# Neural-network predictions

When K8Cd12SiGe3As16 in C2/m is calculated with ML-r2SCAN, the directionally averaged lattice thermal conductivity κl at 300 K for a monoisotopic composition (Peierls–Boltzmann equation, r2SCAN) is 0.54 W/mK.
When LiPO3 (lithium metaphosphate) in R3 is calculated with ML-r²SCAN+rVV10, the directionally averaged lattice thermal conductivity κl at 300 K for a monoisotopic composition (Peierls–Boltzmann equation, r2SCAN) is 4.5 W/mK.
When CaSn(CO3)2 in P63/mmc (at 300 K) is calculated with ML-r2SCAN, the isotope-pure lattice thermal conductivity (LTC) is 1.79 W/mK.
We ran ML-r2SCAN on Sr2SiO4 (strontium orthosilicate) in I-42d (temperature: 300) and found that its directionally averaged lattice thermal conductivity κl at 300 K for a monoisotopic composition (Peierls–Boltzmann equation, r2SCAN) is 1.92 W/mK.
When ScGeSbO6 in P42nm (at 300 K) is calculated with ML-r2SCAN, the isotope-pure lattice thermal conductivity (LTC) is 20.7 W/mK.
When MgZn6Cd2P6O24 in P21/c (at 300 K) is calculated with ML-r2SCAN, the isotope-pure lattice thermal conductivity (LTC) is 1.48 W/mK.
We ran ML-r2SCAN on Mg2PbSnP4 (magnesium lead tin phosphide) in I-4 (temperature: 300) and found that its directionally averaged lattice thermal conductivity κl at 300 K for a monoisotopic composition (Peierls–Boltzmann equation, r2SCAN) is 13.7 W/mK.
We ran ML-r²SCAN+rVV10 on Sr5Al2Se6 in Pbam (at 300 K) and found that its isotope-pure lattice thermal conductivity (LTC) is 2.69 W/mK.
We ran ML-r2SCAN on Mg8Cd2SeS9 in P1 (at 300 K) and found that its isotope-pure lattice thermal conductivity (LTC) is 8.3 W/mK.
When Ba2FeCrO5 (barium iron chromium oxide) in P4/nmm (at 300 K) is calculated with ML-r²SCAN+U, the isotope-pure lattice thermal conductivity (LTC) is 5.1 W/mK.
We ran ML-r2SCAN on La15TcO15Se4S8F in Pm (at 300 K) and found that its isotope-pure lattice thermal conductivity (LTC) is 2.22 W/mK.
We ran ML-r2SCAN on Th3TeO8 in Cm and found that its directionally averaged lattice thermal conductivity κl at 300 K for a monoisotopic composition (Peierls–Boltzmann equation, r2SCAN) is 3.09 W/mK.
When HBO2 (metaboric acid) in P21 (at 300 K) is calculated with ML-r2SCAN, the isotope-pure lattice thermal conductivity (LTC) is 14.2 W/mK.
We ran ML-r2SCAN on La3BeCoS7 (lanthanum beryllium cobalt sulfide) in P63 (at 300 K) and found that its isotope-pure lattice thermal conductivity (LTC) is 1.78 W/mK.
When In12Ga4BiP15 in P-4m2 is calculated with ML-r2SCAN, the directionally averaged lattice thermal conductivity κl at 300 K for a monoisotopic composition (Peierls–Boltzmann equation, r2SCAN) is 19.0 W/mK.
We ran ML-r²SCAN+rVV10 on Rb4Hf3S14 (rubidium hafnium sulfide) in C2/c (at 300 K) and found that its isotope-pure lattice thermal conductivity (LTC) is 0.92 W/mK.
When Y2CuGaO4 (yttrium copper gallium oxide) in P-6m2 (at 300 K) is calculated with ML-r2SCAN, the isotope-pure lattice thermal conductivity (LTC) is 10.3 W/mK.
We ran ML-r2SCAN on CsScS2 (cesium scandium sulfide) in P63/mmc (at 300 K) and found that its isotope-pure lattice thermal conductivity (LTC) is 4.0 W/mK.
When Ni3Mn4Si3O12Se in P3 (at 300 K) is calculated with ML-r²SCAN+U, the isotope-pure lattice thermal conductivity (LTC) is 3.5 W/mK.
When LiGaSi5As6 in P31m (at 300 K) is calculated with ML-r²SCAN+rVV10, the isotope-pure lattice thermal conductivity (LTC) is 11.3 W/mK.
When Cd16Be3SnS20 (cadmium beryllium tin sulfide) in P-42c (at 300 K) is calculated with ML-r2SCAN, the isotope-pure lattice thermal conductivity (LTC) is 2.61 W/mK.
We ran ML-r²SCAN+rVV10 on Cu2FeSnSe4 (CFTSe) in Pmn21 (at 300 K) and found that its isotope-pure lattice thermal conductivity (LTC) is 4.8 W/mK.
We ran ML-r2SCAN on Ba3CaSb2O9 in P-1 (at 300 K) and found that its isotope-pure lattice thermal conductivity (LTC) is 1.11 W/mK.
When Sr2CaAs2 (strontium calcium arsenide) in P31 is calculated with ML-r²SCAN+rVV10, the directionally averaged lattice thermal conductivity κl at 300 K for a monoisotopic composition (Peierls–Boltzmann equation, r2SCAN) is 1.29 W/mK.
When GePO3F in P21/c (at 300 K) is calculated with ML-r²SCAN+rVV10, the isotope-pure lattice thermal conductivity (LTC) is 1.93 W/mK.
When Sr3Li4Hf2Fe2S12 in Cmcm (at 300 K) is calculated with ML-r2SCAN, the isotope-pure lattice thermal conductivity (LTC) is 1.50 W/mK.
When Fr2KYF6 in Fm-3m (at 300 K) is calculated with ML-r2SCAN, the isotope-pure lattice thermal conductivity (LTC) is 0.86 W/mK.
We ran ML-r2SCAN on Sm3NiGaS7 in P63 (at 300 K) and found that its isotope-pure lattice thermal conductivity (LTC) is 1.81 W/mK.
We ran ML-r2SCAN on CsNb3O8 in Cmcm (at 300 K) and found that its isotope-pure lattice thermal conductivity (LTC) is 2.55 W/mK.
When CsFeMoO5 (cesium iron molybdenum oxide) in Cmcm (at 300 K) is calculated with ML-r2SCAN, the isotope-pure lattice thermal conductivity (LTC) is 1.31 W/mK.
When InWO4 in C2/m (at 300 K) is calculated with ML-r2SCAN, the isotope-pure lattice thermal conductivity (LTC) is 13.4 W/mK.
We ran ML-r2SCAN on ZnBi2S4 in I-4 (temperature: 300) and found that its directionally averaged lattice thermal conductivity κl at 300 K for a monoisotopic composition (Peierls–Boltzmann equation, r2SCAN) is 1.28 W/mK.